Estimated by a model fitted to DFT

Within estimated r2SCAN+rVV10, the NbFeSb(110) (F-43m)/ZnTe(110) (F-43m) interface is found to have an interfacial work of separation of 2 J/m^2.